Estimates from a network trained on simulations:

[ML-r²SCAN with HSE06's shift] amorphous Ge77Cr23 oxide (remark: a learned potential made the glass; this method failed a lab check): predicted band gap energy by the Tauc method = 4.35 eV
[ML-r²SCAN with HSE06's shift] glassy Hf0.55Si0.29La0.16O1.147N0.515 (remark: a learned potential made the glass; this method failed a lab check): predicted band gap energy by the Tauc method = 4.00 eV
[ML-r²SCAN with HSE06's shift] glassy 52.3Ta2O5-31.2Al2O3-16.5HfO2 (mol%) (remark: a learned potential made the glass; this method failed a lab check): predicted band gap energy by the Tauc method = 4.84 eV
[ML-r²SCAN with HSE06's shift] amorphous Ta62Ti17B12P9 oxide (remark: a learned potential made the glass; this method failed a lab check): predicted band gap energy by the Tauc method = 4.47 eV
[ML-r²SCAN with HSE06's shift] glassy 85.1SiO2-9.2P2O5-5.7Al2O3 (mol%) (remark: a learned potential made the glass; this method failed a lab check): predicted band gap energy by the Tauc method = 7.60 eV
[ML-r²SCAN with HSE06's shift] glassy Si0.63Ba0.27Zr0.1O0.709N0.681 (remark: a learned potential made the glass; this method failed a lab check): predicted band gap energy by the Tauc method = 3.79 eV
[ML-r²SCAN with HSE06's shift] amorphous Hf25As20Se39Te16 (remark: a learned potential made the glass; this method failed a lab check): predicted band gap energy by the Tauc method = 1.53 eV
[ML-r²SCAN with HSE06's shift] glassy Ge12S83Te5 (remark: a learned potential made the glass; this method failed a lab check): predicted band gap energy by the Tauc method = 2.05 eV
[ML-r²SCAN with HSE06's shift] glassy As39Sb31S20Te10 (remark: a learned potential made the glass; this method failed a lab check): predicted band gap energy by the Tauc method = 0.62 eV
[ML-r²SCAN with HSE06's shift] glassy Fe37Te38In25 (remark: a learned potential made the glass; this method failed a lab check): predicted band gap energy by the Tauc method = 1.20 eV
[ML-r²SCAN with HSE06's shift] glassy 60.4HfO2-29.7SiO2-9.9Al2O3 (mol%) (remark: a learned potential made the glass; this method failed a lab check): predicted band gap energy by the Tauc method = 5.82 eV
[ML-r²SCAN with HSE06's shift] amorphous Hf48Al18Tb19Y15 oxide (remark: a learned potential made the glass; this method failed a lab check): predicted band gap energy by the Tauc method = 5.57 eV
[ML-r²SCAN with HSE06's shift] glassy 27.8Bi2O3-24.3La2O3-21.7Nb2O5-26.1SiO2 (mol%) (remark: a learned potential made the glass; this method failed a lab check): predicted band gap energy by the Tauc method = 3.93 eV
[ML-r²SCAN with HSE06's shift] glassy 61La2O3·20Y2O3·19Al2O3 (remark: a learned potential made the glass; this method failed a lab check): predicted band gap energy by the Tauc method = 5.22 eV
[ML-r²SCAN with HSE06's shift] amorphous Ge17Sn5Te64Co14 (remark: a learned potential made the glass; this method failed a lab check): predicted band gap energy by the Tauc method = 0.68 eV
[ML-r²SCAN with HSE06's shift] glassy 25.4Al2O3-22.1Nb2O5-36.1SiO2-16.4Y2O3 (mol%) (remark: a learned potential made the glass; this method failed a lab check): predicted band gap energy by the Tauc method = 4.62 eV
[ML-r²SCAN with HSE06's shift] amorphous Zr46Si42Sc12 oxide (remark: a learned potential made the glass; this method failed a lab check): predicted band gap energy by the Tauc method = 5.52 eV
[ML-r²SCAN with HSE06's shift] amorphous Al53Cr19Ba17Hf11 oxide (remark: a learned potential made the glass; this method failed a lab check): predicted band gap energy by the Tauc method = 4.11 eV
[ML-r²SCAN with HSE06's shift] glassy 70HfO2-30BaO (mol%) (remark: a learned potential made the glass; this method failed a lab check): predicted band gap energy by the Tauc method = 5.44 eV
[ML-r²SCAN with HSE06's shift] glassy P22S48Se30 (remark: a learned potential made the glass; this method failed a lab check): predicted band gap energy by the Tauc method = 2.12 eV
[ML-r²SCAN with HSE06's shift] amorphous Zr51Pd49 oxynitride with 56% N (remark: a learned potential made the glass; this method failed a lab check): predicted band gap energy by the Tauc method = 2.50 eV
[ML-r²SCAN with HSE06's shift] amorphous In51Mg23Ga16W10 oxide (remark: a learned potential made the glass; this method failed a lab check): predicted band gap energy by the Tauc method = 3.23 eV
[ML-r²SCAN with HSE06's shift] amorphous Nb54Te37Ni9 oxide (remark: a learned potential made the glass; this method failed a lab check): predicted band gap energy by the Tauc method = 3.76 eV
[ML-r²SCAN with HSE06's shift] glassy 78La2O3-22Ta2O5 (mol%) (remark: a learned potential made the glass; this method failed a lab check): predicted band gap energy by the Tauc method = 5.06 eV
[ML-r²SCAN with HSE06's shift] amorphous Si75Sr25 oxide (remark: a learned potential made the glass; this method failed a lab check): predicted band gap energy by the Tauc method = 6.45 eV
[ML-r²SCAN with HSE06's shift] glassy 43HfO2·31SiO2·26TeO2 (remark: a learned potential made the glass; this method failed a lab check): predicted band gap energy by the Tauc method = 4.32 eV
[ML-r²SCAN with HSE06's shift] glassy Ge22Si11As4Te63 (remark: a learned potential made the glass; this method failed a lab check): predicted band gap energy by the Tauc method = 0.67 eV
[ML-r²SCAN with HSE06's shift] glassy Ge36Sn39Te25 (remark: a learned potential made the glass; this method failed a lab check): predicted band gap energy by the Tauc method = 0.27 eV
[ML-r²SCAN with HSE06's shift] amorphous Hf52Si23Ge14Sr11 oxynitride with 25% N (remark: a learned potential made the glass; this method failed a lab check): predicted band gap energy by the Tauc method = 4.16 eV
[ML-r²SCAN with HSE06's shift] amorphous Sn78Ti15Y7 oxide (remark: a learned potential made the glass; this method failed a lab check): predicted band gap energy by the Tauc method = 2.98 eV
[ML-r²SCAN with HSE06's shift] glassy 43.9Ta2O5-36GeO2-20.1BaO (mol%) (remark: a learned potential made the glass; this method failed a lab check): predicted band gap energy by the Tauc method = 4.89 eV
[ML-r²SCAN with HSE06's shift] glassy 40.8In2O3-35.2SnO2-23.9WO3 (mol%) (remark: a learned potential made the glass; this method failed a lab check): predicted band gap energy by the Tauc method = 3.13 eV